Surrogate-model predictions

## P6/mmm HfB2(10-11) on top of Cmcm BaPdS2(110)
surrogate r2SCAN+rVV10 results
remark: this method failed a lab check: work of separation
work of separation W_sep: 1.4 J/m²

## Fd-3m Ge(100) on top of Im-3 IrP3(100)
surrogate r2SCAN+rVV10 results
work of separation W_sep: 1.6 J/m²

## Fm-3m ThP(100) on top of Imm2 SrSi6N8(100)
surrogate r2SCAN+rVV10 results
remark: this method failed a lab check: work of separation
work of separation W_sep: 1.6 J/m²

## C2/m MgMoO4(110) on top of I-42d MgSiAs2(110)
surrogate r2SCAN+rVV10 results
work of separation W_sep: 0.6 J/m²

## Pm-3m Pd3Sn(111) on top of P63/mmc Co(0001)
surrogate r2SCAN+rVV10 results
work of separation W_sep: 3.2 J/m²

## Fm-3m TiN(100) on top of P42/mnm V8N(100)
surrogate r2SCAN+rVV10 results
work of separation W_sep: 3.6 J/m²

## Cmcm Pd3S(111) on P-3m1 MgI2(0001)
surrogate r2SCAN+rVV10 results
remark: this method failed a lab check: work of separation
work of separation W_sep: 0.5 J/m²

## Pmmn Ag3Sn(100) on top of Cmmm BiTi8O7(010)
surrogate r2SCAN+rVV10 results
work of separation W_sep: 1.5 J/m²

## P-6m2 MoC(10-10) on top of Cc BiScO3(010)
surrogate r2SCAN+rVV10 results
remark: this method failed a lab check: work of separation
work of separation W_sep: 1.7 J/m²

## R-3m KErS2(0001) on P4mm BaTiO3(100)
surrogate r2SCAN+rVV10 results
work of separation W_sep: 0.6 J/m²

## R-3m HgIn(10-14) on top of P21212 Pd7Se4(110)
surrogate r2SCAN+rVV10 results
work of separation W_sep: 2.1 J/m²

## P63mc ZnO(0001)A on top of P21/m V2O5(001)
surrogate r2SCAN+rVV10 results
work of separation W_sep: 0.5 J/m²